Learned estimates of DFT results

With ML-DFT-r2SCAN, we obtain for LuSiO₃F in P6̄2c, #190 (evaluated at temperature T = 300 K) a lattice thermal conductivity κ_l in the absence of isotopic disorder of 4.0 W/(m·K).
With ML-DFT-r2SCAN, we obtain for U₅W₁₀C₉ in C2/m, #12 an estimated energy gap of 0.00 eV.
With ML-DFT-r2SCAN, we obtain for Ca₂MgF₆ in P4₂/mnm, #136 a valence-band hole effective mass of 5.3 m_e.
With ML-r2SCAN+rVV10 with HSE06 band edges, we obtain for cubic CdF₂(111) grown on monoclinic HfZrO₄(001) [ferroelectric hafnia (100)] a valence band discontinuity ΔE_v (positive if higher in the film) of -1.78 eV.
With ML-r2SCAN+rVV10, we obtain for ScOBr (2L) (remark: this method failed a lab check) a work of separation W_sep of 0.213 J m⁻².
Calculations on Li_Ca in Ca₂Mg₆ZnN₆ in P6₃/mmc, #194 with ML-DFT-HSE06 (remark: further charges may be stable) yield an acceptor level (−1/0) above E_v of 0.27 eV.
With ML-DFT-r2SCAN, we obtain for a dilute Al solute in W in Im-3m a solution energy relative to the elemental solute of 0.02 eV.
Calculations on LiCe₂Co₂H₄O₉ in P2₁, #4 with ML-r2SCAN+U+rVV10 yield an electron effective mass m* of 41 m_e.
Calculations on single-layer ZrS₃/HfTe₂ with ML-r2SCAN+rVV10 with HSE06 band edges (remark: this method failed a lab check) yield a Schottky barrier to the conduction band of 0.27 eV.
With ML-DFT-r2SCAN, we obtain for Co on F-terminated diamond(111) an interfacial energy σ of -2.57 J m⁻².
Calculations on LaMnInSe₃ in P2₁/m, #11 with ML-r2SCAN+rVV10 yield an enthalpy of formation of -1.31 eV per atom.
Calculations on hexagonal V₂GaC(0001) with a hexagonal GaN(112̄0) overlayer with ML-r2SCAN+rVV10 (remark: this method failed a lab check) yield a W_sep of 3.94 J m⁻².
Calculations on amorphous Zr55Ti28Hf13Nb4 oxide with ML-r2SCAN+rVV10 (remark: a learned potential made the glass) yield an E-modulus of 135 GPa.
Calculations on a largely disordered IrLu electrode on a-ZrO₂ with ML-DFT-r2SCAN (remark: a learned potential made the glass) yield a work per unit area to separate the interface without relaxation of 4.79 J m⁻².
With ML-DFT-r2SCAN, we obtain for Si(111) contacted by ScCu, with In segregation an interfacial energy σ of -0.24 J m⁻².
Calculations on Si/GaAs on Ge(001) with ML-HSE06+SOC (remark: this method failed a lab check) yield a conduction band discontinuity ΔE_c (positive if higher in the second layer) of 0.69 eV.